Learned estimates of DFT results for known or invented materials (not simulated directly).

When a (010)-oriented FeAs$_{4}$ surface [C222$_{1}$, No. 20] (from the bulk band edges) is calculated with ML-r2SCAN+rVV10, the valence band maximum below the vacuum level is 5.22 eV.

We ran ML-r2SCAN+U on BiMn$_{2}$O$_{2}$(VO$_{4}$) [Pnma, No. 62] (remark: without LO-TO splitting) and found that its highest phonon wavenumber at q = 0 (without LO–TO splitting) is 904 cm-1.

When S on Zn's site in Zn8Te7S [F-43m] is calculated with ML-r2SCAN with HSE06 band edges (remark: further charges may be stable), the transition level ε(0/+1) measured from the VBM is 0.08 eV.

We ran ML-r2SCAN on Y$_{3}$HfAl$_{4}$Au$_{4}$ [R3m, No. 160] and found that its modulus of rigidity is 51 GPa.

We ran ML-r2SCAN on amorphous Al$_{23}$Bi$_{7}$Co$_{65}$Cr$_{5}$ alloy (remark: a learned potential made the glass) and found that its energy of formation is 0.04 eV/atom.

When a (100)-oriented PtSbTe surface [P2$_{1}$3, No. 198] is calculated with ML-RPBE, the DFT-RPBE CH$_{3}$ adsorption energy is 0.95 eV.

We ran ML-r2SCAN on ScTaGa [P4/nmm, No. 129] and found that its bulk modulus B is 112 GPa.

When LaMg$_{6}$Te$_{8}$ [Fm$\bar{3}$m, No. 225] is calculated with ML-r2SCAN+rVV10, the bulk modulus B is 43.1 GPa.

When YZr$_{4}$In$_{5}$ [P4/mmm, No. 123] is calculated with ML-r2SCAN, the plasma energy is 4.32 eV.

When ordered Cs$_{0.5}$Rb$_{0.5}$NdGeS$_{4}$ [P2$_{1}$, No. 4] is calculated with ML-HSE06, the electronic contribution to the dielectric constant is 4.43.

When Sr$_{2}$CoBO$_{5}$ [Cmc2$_{1}$, No. 36] (at 300 K) is calculated with ML-r2SCAN+U, the isotope-pure lattice thermal conductivity (LTC) is 2.81 W/mK.

We ran ML-r2SCAN on a (120)-oriented AgPtAuO$_{4}$ surface [Imma, No. 74] and found that its fluorine adsorption energy calculated with the r²SCAN functional is -0.08 eV.

We ran ML-r2SCAN with HSE06's shift on amorphous Pt51Si39Al10 oxide (remark: a learned potential made the glass; this method failed a lab check) and found that its estimated optical band gap E$_{g}$ from the Tauc plot is 4.02 eV.

We ran ML-r2SCAN+rVV10 on trigonal palladium ditelluride (0001)/orthorhombic aluminum tantalate (010) (remark: this method failed a lab check) and found that its work of separation (WoS) is 0.46 J/m².

We ran ML-r2SCAN on Au3Bi on amorphous HfO2 (remark: a learned potential made the glass; this method failed a lab check) and found that its effective work function is 4.39 eV.

When Mo$_{3}$N [Amm2, No. 38] is calculated with ML-r2SCAN, the estimated energy band gap is 0.00 eV.

We ran ML-r2SCAN, quasi-harmonic to first order on Ca$_{4}$Ta$_{2}$O$_{9}$ [P$\bar{3}$c1, No. 165] and found that its average linear CTE at room temperature (r2SCAN) is 8.0 ×10⁻⁶ K⁻¹.

We ran ML-r2SCAN on a learned potential's paths on diffusion of interstitial Sc in Sc$_{6}$Ag$_{2}$Al [Immm, No. 71] (path: the easiest) and found that its migration energy is 0.43 eV.

We ran ML-r2SCAN on a (201)-oriented Ti$_{6}$Fe$_{2}$Tc$_{3}$B$_{8}$ surface [P4$_{2}$/mnm, No. 136] and found that its surface energy γ is 3.08 J/m².

We ran ML-r2SCAN+rVV10 with HSE06 band edges on a thallium(10$\bar{1}$0) contact to ML molybdenum ditelluride (remark: this method failed a lab check) and found that its electron barrier height is 0.37 eV.

We ran ML-r2SCAN+rVV10 on tetragonal Ti$_{4}$O$_{5}$(100)/cubic zinc telluride (100) (remark: this method failed a lab check) and found that its work of separation (WoS) is 1.27 J/m².

When a (0001)-oriented TiSe$_{2}$ surface [P$\bar{3}$m1, No. 164] is calculated with ML-vdW-DF3-opt2, the vacuum work function is 5.56 eV.

When the interchange of one Ge atom and one Th atom in La$_{4}$Th$_{3}$Ge$_{15}$Rh$_{2}$ [P$\bar{1}$, No. 2] (charge: 0) is calculated with ML-r2SCAN, the energy required to interchange two atoms on nearby lattice sites is 2.81 eV.

When In$_{33}$Bi$_{31}$O [Pmmm, No. 47] is calculated with ML-r2SCAN+rVV10, the estimated energy band gap is 0.00 eV.

When CuGaBrCl3 [P1] is calculated with ML-r2SCAN+rVV10, the m$_{e}$* is 0.46 m0.

We ran ML-r2SCAN+rVV10 on a PdBi$_{2}$ contact to ML palladium diselenide and found that its unrelaxed work of separation W$_{sep}$ is 0.44 J/m².

We ran ML-r2SCAN+rVV10 with HSE06 band edges on tetragonal CdZnTe$_{2}$(100) [zincblende (110)] with a cubic lead selenide (110) overlayer and found that its valence band step from CdZnTe$_{2}$ to PbSe is 0.15 eV.

We ran an ML model of the study of adsorption in HSE06 (starting from r2SCAN's structures) on the (100) surface of Mg8Co5Sb18Pd3 [Pnma] and found that its adsorption energy E$_{ads}$ of S at the HSE06 level is -0.95 eV.

When the (10-11) surface of SrPdGaAl [R3m] is calculated with ML-r2SCAN, the surface energy γ is 1.00 J/m².

We ran ML-r2SCAN on Rb4Mg3H10 [Cmce] (remark: without LO-TO splitting) and found that its highest phonon wavenumber at q = 0 (without LO–TO splitting) is 1381 cm-1.

We ran ML-r2SCAN+rVV10 with HSE06 band edges on thallium(0001) on top of fluorite-type lead fluoride (111) and found that its electron barrier height is 1.72 eV.

We ran ML-r2SCAN+rVV10 on cubic barium zirconate (110)/cubic gallium phosphide (110) (remark: this method failed a lab check) and found that its work of separation (WoS) is 1.38 J/m².